These calculated values have been blurred a little, so none is exact.

Result for Ca migration by the vacancy mechanism in Ga2O3 (C2/m, β-phase, on Ga's site, paired with a vacancy of Ga, charge -4) (remark: The guest and the vacancy have formal charges of one sign, so they may repel, and be kept together only by the definition; In r2SCAN a form with the empty site further from the guest, or the host further rearranged, lies up to 0.5 eV below the lowest compact form; The r2SCAN search in 90 sites also met a path whose top is at only about 1.8 eV), approximate r²SCAN level, migration barrier along [0 1 0]: about 2.6 eV.
Note that the approximate r²SCAN migration barrier for 3D percolation for Fe migration by the vacancy mechanism in InP (F-43m, zinc-blende, on In's site, paired with a vacancy of In, charge -3, unpaired electrons: 5) is 1.29 eV.
Question: For migration of the Se_As–Vac_As pair in zinc-blende BAs (neutral) (remark: In r2SCAN the search met a form with two or more host atoms on other elements' sites, 4.9 eV under the path's top; The r2SCAN search in 64 sites also met a path whose top is at only about 6.1 eV; The program warned of unstable_filling at the lowest form or on the highest hop, so an electronic state may not be the lowest; At the highest saddle the closed shell isn't the lowest electronic state), what is the migration barrier for 3D percolation in approximate r²SCAN? Answer: 6.70 eV.
The migration barrier for 3D percolation that approximate r²SCAN assigns to Br_i migration in zinc-blende ZnTe (-1 charge state) is about 1.02 eV.
We report the approximate HSE06 migration barrier for 3D percolation for Mo_i migration in fluorite-type CaF2 (+2 charge state) (remark: r2SCAN's barrier changed by -0.50 eV from the smaller supercell to the larger, so it may not be converged in the cell's size; The program warned of excitonic_instability at the lowest form or on the highest hop, so an electronic state may not be the lowest; At the highest saddle the closed shell isn't the lowest electronic state; If the spin changes on the way, to 2 unpaired electrons, the barrier in r2SCAN in the smaller cell could be as low as 3.77 eV; If the spin changes on the way, to 4 unpaired electrons, the barrier in r2SCAN could be as low as 2.74 eV; If the spin changes on the way, to 4 unpaired electrons, the barrier in HSE06 could be as low as 2.74 eV) as 4.15 eV.
With the approximate HSE06 functional, the migration energy in the (0 0 1) plane for Br_i migration in 4H-SiC (-1 charge state) works out to 0.9 eV.
We consider Ga migration by the interstitial mechanism in GeO2 (P3121, α-quartz, charge +3), for which the approximate HSE06 migration barrier along [0 0 1] is 0.59 eV.
Density functional theory with approximate r²SCAN puts the migration energy in the (0 0 1) plane for Ge_i migration in tetragonal SnO (+2 charge state) at about 0.7 eV.
For reference, the approximate HSE06 migration barrier along [0 0 1] for Na_i migration in wurtzite GaN (+1 charge state) is 2.93 eV.
Property: migration barrier along [0 0 1]; system: Pd_i migration in orthorhombic Si2N2O (neutral); approximate HSE06 value: 0.64 eV.
Approximate r²SCAN predicts the migration barrier along [0 0 1] for migration of the As_N–Vac_N pair in β-Si3N4 (+1 charge state) to be about 4.8 eV.
Approximate r²SCAN migration energy in the (0 0 1) plane for F_i migration in hexagonal La2O3 (-1 charge state): about 1.3 eV.
Approximate r²SCAN migration barrier along [0 0 1] for interstitial vanadium diffusion in rutile SnO2 (+4 charge state, unpaired electrons: 1): 0.44 eV.
Approximate r²SCAN | S_i migration in hexagonal La2O3 (-2 charge state) (remark: In r2SCAN a form with the displaced host atom further from the guest, or the host further rearranged, lies up to 1.2 eV below the lowest compact form; The lowest form's or the saddle's largest moves, in the smaller cell and then in HSE06, add up to over 0.8 Å, so HSE06's value is less sure) | migration energy in the (0 0 1) plane | 1.56 eV
In the case of Br_i migration in bulk 2H-MoS2 (+1 charge state) (remark: The test that the top is a first-order saddle didn't settle), the migration energy in the (0 0 1) plane from approximate HSE06 is 0.22 eV.
When Au migration by the interstitial mechanism in HfO2 (Pca21, polar orthorhombic, charge +3) is treated with approximate r²SCAN, the migration barrier along [0 0 1] is 2.59 eV.
